Surrogate-model predictions (not simulated directly).

According to ML-r2SCAN+rVV10, amorphous Al53Cu24Sn23 oxide (remark: a learned potential made the glass) has a formation energy of -2.45 eV/atom.
At the ML-DFT-HSE06 level, BaGeTeO6 (space group P312) shows an electronic permittivity of 3.12.
According to ML-r2SCAN with HSE06 band edges, CaSn3 on Si(110) (remark: this method failed a lab check) has an electron barrier of 0.66 eV.
At the ML-r2SCAN+U and HSE06 level, MnSn2F6 (space group C2/c) shows a static dielectric constant of 13.5.
According to ML-DFT-r2SCAN, Mn/Co site exchange in Mn3Fe9Co (space group P1) (charge: 0) has an energy to exchange two nearby atoms of -0.21 eV.
According to ML-r2SCAN with HSE06 band edges, a nickel-for-magnesium substitution (NiMg) in SrMgP3O2N5 (space group P21/c) (at the chemical potential limit most favorable to the defect) (remark: further charges may be stable) has a formation energy with Fermi level in mid gap of 1.19 eV.
According to ML-r2SCAN+rVV10, a film of Ti2N(110) [P42/mnm] on ZnO(10-10) [P63mc] (remark: this method failed a lab check) has a work of separation of 3.49 J/m².
At the ML-r2SCAN+rVV10 with HSE06 band edges level, As on S's site in Cs4U3NpS12 (space group Im-3m) (remark: further charges may be stable) shows a transition level above valence band (0/-1) of 0.67 eV.
At the ML-r2SCAN+rVV10 level, amorphous Cu74Si16Zr10 oxide (remark: a learned potential made the glass) shows a density of 4.97 g/cm³.
At the ML-DFT-r2SCAN level, the interface between Cd3Pt and amorphous HfO2 (remark: a learned potential made the glass; this method failed a lab check) shows an effective work function of 3.93 eV.
At the ML-r2SCAN+rVV10 level, amorphous Hf0.92Ba0.08O1.92 (remark: a learned potential made the glass) shows a formation energy of -3.71 eV/atom.
At the ML-HSE06+D3 level, perovskite lanthanum tungsten nitride shows an estimated band gap of 1.98 eV.
At the ML-r2SCAN+rVV10 with HSE06 band edges level, Rh(111) on Al2O3(0001) (corundum structure) shows an electron barrier of 5.66 eV.
According to ML-DFT-r2SCAN, NiOs4In5 (space group P4/mmm) has a bulk modulus of 182 GPa.
At the ML-r2SCAN+U level, BaMo3(InO3)4 (space group C2) shows a bulk modulus of 89 GPa.
According to ML-DFT-r2SCAN, the (101) surface of Mn3RhPt2 (space group C2/m) has a work function of 4.49 eV.
According to ML-DFT-HSE06, NaCaSc3Te6 (space group C2) has an estimated band gap of 1.19 eV.
According to ML-r2SCAN+rVV10, amorphous Zr0.58Al0.29Y0.07Hf0.06O1.82 (remark: a learned potential made the glass) has a formation energy of -3.57 eV/atom.
At the ML-r2SCAN+rVV10, quasi-harmonic to first order level, Zn3BeSe4 (space group R3m) shows a mean linear thermal expansion at 300 K by r2SCAN of 7.6 10⁻⁶/K.
At the ML-r2SCAN+rVV10 level, an isolated Ga solute atom in antimony (Sb) (space group R-3m) shows a heat of solution from its element of 0.24 eV.
According to ML-DFT-HSE06, Al on Mg's site in Hg2MgTe3 (space group Cmc21) (remark: further charges may be stable) has a transition level above valence band (+1/0) of 1.11 eV.
According to ML-DFT-HSE06, RbAg2VSe3S(10-1) (space group C2) (from the bulk band edges) has an ionization potential of 5.32 eV.
According to ML-r2SCAN+rVV10, the Al3Sc(111)/YTaO4(−111) (M′-fergusonite structure) interface (remark: this method failed a lab check) has a work of separation of 1.04 J/m².
According to ML-r2SCAN+rVV10, amorphous Ta0.64Nb0.23Ti0.13O2.435 (remark: a learned potential made the glass) has a formation energy of -3.02 eV/atom.